According to ML-DFT-r2SCAN, YScO3 (space group Pna2_1) has an optical permittivity ε_opt of 4.2.

According to ML-r2SCAN+rVV10 with HSE06 band edges, the Nb4O5(100)/TeO3(12-32) contact (remark: this method failed a lab check) has an n-SBH of -0.3 eV.

At the ML-DFT-r2SCAN level, the (10-1) face of Mg4Au2In5 (space group P2/m) shows a work function Φ of 4.1 eV.

At the ML-r2SCAN+rVV10 level, Rb2In2Sb2Se (space group C2/m) shows a mh* of 0.5 m₀.

At the ML-r2SCAN+rVV10 with HSE06 band edges level, 1L ZrNCl supported on Ag(111) (remark: this method failed a lab check) shows an n-SBH of 0.1 eV.

According to ML-r2SCAN+rVV10 on a learned potential's paths, vacancy-mediated S self-diffusion in ClS2 (space group P6_3/mmc) (ion charge: -2, path: the easiest) has a migration energy barrier of 0.8 eV.

According to ML-DFT-r2SCAN, Mg2CoSi2 (space group C2/m) has an enthalpy of formation of -0.2 eV per atom.

At the ML-r2SCAN+rVV10 level, Si-Al-Ca-O glass (cation ratio Si:Al:Ca = 86:9:5) (remark: a learned potential made the glass) shows a formation energy relative to the pure elements of -3.0 eV per atom.

At the ML-DFT-r2SCAN level, Cu2NiGe (space group Pmmn) shows an intraband plasma frequency of 6.2 eV.

According to ML-DD-RSH-CAM, O vacancy in MoO3 (space group R3c) (remark: further charges may be stable) has a transition level ε(+1/0) measured from the VBM of 4.1 eV.

At the ML-DFT-PBEsol level, V2ZnCr3Ge15 (space group Amm2) shows an estimated E_gap of 0.0 eV.

According to ML-r2SCAN+rVV10 with HSE06 band edges, the Pd2Si(10-10)/SnSe(100) [Pnma] contact (remark: this method failed a lab check) has an n-SBH of 0.4 eV.